Estimates, from a fitted model

For each compound: ML-estimated thermal conductivity [W/m·K]; ML-estimated volume per atom [Å³]; ML-estimated thermal expansion coefficient [10⁻⁶/K]
Bi$_{0.8}$Y$_{0.2}$VO$_{4}$, 1.48 13.71 9
Ba$_{2}$Ga$_{2}$Pd$_{4}$O$_{13}$ (#12), 4.09 14.02 9
EuZn2N2, 7.0 13.59 11
CsBiPt2S6 (P21), 1.74 24.9 18
NaErZnTe3, 0.93 29.9 20
trititanium tetranitride, 7.1 9.56 9
As$_{8}$S$_{2.43}$O$_{5.67}$, 1.84 19.70 28
Pb$_{2}$Sn, 19.1 30.2 26
MoTe$_{1.8}$Zn$_{0.2}$, 2.77 25.3 9
InGeSe3, 1.47 25.4 12
BaSiS$_{3}$, 1.03 25.8 16
MgCoSi$_{1.94}$Ge$_{0.06}$O$_{6}$, 4.71 10.28 10
CoZrO3, 4.49 11.24 10
Si$_{3}$W$_{2}$, 40.6 13.58 7.6
Ba3Nb2S8, 0.73 26.1 17
In$_{2}$Rh, 31.5 19.42 14
CoBS, 20.0 10.79 9
BaAl2GeSe6, 0.69 26.6 11
Ru$_{0.7}$Mg$_{0.3}$, 15.0 15.14 10
RbAg$_{2}$Cl$_{3}$, 0.270 26.8 34
SrSe3, 1.16 26.2 17
Ni2Si3, 51 12.89 11
MnBiS, 2.70 23.1 17
SbGeTe$_{3}$, 0.69 31.3 15
iron(III) oxybromide, 6.9 18.41 16
TlH$_{9}$Br$_{3}$N$_{3}$, 0.96 14.12 32
Sr$_{2}$AlHS$_{4}$, 1.57 22.2 16
Sn0.17Hg0.83Se, 0.444 27.0 13
CeOSbS$_{2}$, 0.91 21.3 14
KHo(WO$_{4}$)$_{2}$, 2.89 13.08 10
ordered Br$_{1.5}$I$_{4.5}$Gd, 0.66 41.5 30
Cs$_{2}$Rb$_{3}$Cr$_{9}$O$_{27}$, 1.61 17.46 25